Read every value below as a machine-learned estimate of what the stated method would give, not as a calculation or measurement. Some random noise has been added.

We consider a pair of adjacent defects in germanium comprising Hf at a site normally held by Ge and Pt at an interstitial site, for which the surrogate HSE06 pair stabilization energy (energy saved by combining two neutral defects into a neutral complex) is 2.2 eV.
Within the surrogate HSE06 approximation, the binding energy (neutral pair relative to its separate neutral parts, positive if bound) for a defect pair in SiGe (F-43m) with B on the Ge sublattice next to the Fe interstitial takes the value 1.4 eV.
For Ge containing one Cr atom in an interstitial position attached to the dopant-decorated vacancy Mg2V (remark: all defects neutral), the surrogate HSE06 interstitial-to-cluster binding energy is about 2.13 eV.
At the surrogate HSE06 level, the pair binding energy (energy of the isolated neutral defects minus that of the neutral pair) for the S_Si substitutional defect and substitutional Pt on neighbouring sites in Si (Fd-3m) is 1.7 eV.
If surrogate HSE06 is used for the nearest-neighbour configuration of Al substituting for Si and a single H atom replacing Ge in SiGe, ordered as zinc blende (the real alloy is random) (remark: all defects neutral), the resulting defect-pair binding energy is 1.6 eV.
The surrogate HSE06 pair stabilization energy (energy saved by combining two neutral defects into a neutral complex) for Pd occupying one Si site and the Li_i defect in adjacent positions in the silicon lattice is 1.71 eV.
Modelling a vacancy whose nearest neighbours include three P in germanium after capturing interstitial Ag with surrogate HSE06, one finds that the neutral-interstitial binding energy is 3.9 eV.
The short answer is that the surrogate HSE06 pairing energy (isolated neutral defects minus neutral pair, positive if bound) for the nearest-neighbour pair of a single S atom replacing Si and one C atom in place of a host Si atom in SiGe is 0.1 eV.
The incremental interstitial binding energy that surrogate HSE06 assigns to the dopant-decorated vacancy SbV in Si (Fd-3m) after capturing Li at an interstitial site (remark: all defects neutral) is about 1.08 eV.
